Estimated by a model fitted to DFT

Formula & Symmetry & System & Theory & Remark & Result \\
\hline
beta-Ga2O3 & C2/m & Y on Ga's site next to Zn on Ga's site & estimated HSE06 & - & E_b (Fermi energy at mid-gap, energy released on pairing) 0.07 eV \\
monoclinic zirconium(IV) oxide & - & complex formed by indium substituting for zirconium and gallium substituting for oxygen & ML-HSE06 & shallow levels aren't counted & E(−/2−) - E_VBM 3.5 eV \\
4H-carborundum & - & complex formed by a sodium interstitial defect and chlorine substituting for carbon & ML-predicted HSE06 & - & E_b (Cl_C (q = +3) + Na_i (q = +1) ⇌ (Cl_C-Na_i) (q = +4), energy released on pairing) -1.29 eV \\
zinc-blende Si0.5Ge0.5 & F-43m & complex formed by indium substituting for silicon and carbon substituting for silicon, ordered mixed crystal & ML-HSE06 & - & E_b (neutral pair from neutral constituents, energy released on pairing) 0.22 eV \\
antiferrodistortive strontium titanium trioxide & - & complex formed by scandium substituting for titanium and magnesium substituting for titanium & ML-HSE06 & shallow levels aren't counted & E(−/3−) - E_VBM 0.85 eV \\
HfO2 & Pca21 & N on O's site next to Na on Hf's site & ML-predicted HSE06 & shallow levels aren't counted & E(2−/3−) - E_VBM 2.81 eV \\
2H-tungsten(IV) sulfide & - & complex formed by scandium substituting for tungsten and antimony substituting for tungsten & estimated HSE06 & shallow levels aren't counted & E(−/2−) - E_VBM 0.39 eV \\
GaP (gallium monophosphide) & - & complex formed by zinc substituting for gallium and hafnium substituting for gallium & ML-HSE06 & - & E_b (Fermi energy at mid-gap, energy released on pairing) 0.39 eV \\